Estimated by a model fitted to DFT

{"compound": "Re(0001) bonded to ScN(001)", "method": "surrogate r2SCAN+rVV10", "remark": "this method failed its lab check", "work of separation [J/m²]": 2.06}
{"compound": "monoclinic SrBi2O4(100) grown on orthorhombic Ag2SeO4(011)", "method": "surrogate r2SCAN+rVV10", "work of separation [J/m²]": 0.54}
{"compound": "rhombohedral Ba2BiSbO6(11-20) grown on SiC(110) [F-43m]", "method": "surrogate r2SCAN+rVV10", "work of separation [J/m²]": 2.09}
{"compound": "cubic RbCaF3(110) grown on monoclinic In2Ge2O7(010)", "method": "surrogate r2SCAN+rVV10", "work of separation [J/m²]": 1.14}
{"compound": "cubic Ti2C(100) grown on cubic RuSe2(100)", "method": "surrogate r2SCAN+rVV10", "remark": "this method failed a lab check: work of separation", "work of separation [J/m²]": 2.54}
{"compound": "W(110) [Im-3m] grown on orthorhombic ZnSb(001)", "method": "surrogate r2SCAN+rVV10", "remark": "this method failed a lab check: work of separation", "work of separation [J/m²]": 2.38}
{"compound": "orthorhombic CsS(010) grown on hexagonal MoSe2(0001)", "method": "surrogate r2SCAN+rVV10", "work of separation [J/m²]": 0.25}
{"compound": "tetragonal TiAl(001) grown on hexagonal Ti(10-10)", "method": "surrogate r2SCAN+rVV10", "work of separation [J/m²]": 4.32}
{"compound": "cubic YZn(100) grown on hexagonal Zr(0001)", "method": "surrogate r2SCAN+rVV10", "work of separation [J/m²]": 3.08}
{"compound": "tetragonal TiH2(112) grown on trigonal Si3N4(10-10)", "method": "surrogate r2SCAN+rVV10", "remark": "this method failed a lab check: work of separation", "work of separation [J/m²]": 2.26}
{"compound": "orthorhombic ZrSi(001) grown on trigonal ZrS2(0001)", "method": "surrogate r2SCAN+rVV10", "remark": "this method failed a lab check: work of separation", "work of separation [J/m²]": 1.28}
{"compound": "Sn(100) on NiGe(111) (MnP structure)", "method": "surrogate r2SCAN+rVV10", "remark": "this method has passed no lab check, and failed one on pairs that react", "work of separation [J/m²]": 1.35}
{"compound": "cubic TbMg(111) grown on hexagonal NbSi2(0001)", "method": "surrogate r2SCAN+rVV10", "work of separation [J/m²]": 2.59}
{"compound": "Fm-3m Cu(100) on Fm-3m PaN(100)", "method": "surrogate r2SCAN+rVV10", "work of separation [J/m²]": 2.49}
{"compound": "hexagonal AlB2(10-11) grown on hexagonal LaCu2(10-11)", "method": "surrogate r2SCAN+rVV10", "work of separation [J/m²]": 2.37}
{"compound": "Cmcm CrB(111) on Fm-3m Ni(111)", "method": "surrogate r2SCAN+rVV10", "work of separation [J/m²]": 4.49}